Predictions of a model fitted to DFT for materials that may not exist.

ML-r2SCAN+rVV10 run on Ir₃Nb₂O₁₇Sn₅ (space group P4/mmm) finished: G = 83 GPa
ML-r2SCAN run on FeMn₄O₅ (space group P2₁/c) finished: G = 53 GPa
ML-r2SCAN run on H₃La₂P (space group P3̄m1) finished: G = 43.1 GPa
ML-r2SCAN run on AsB₇O₁₂ (space group I4/m) finished: G = 16.1 GPa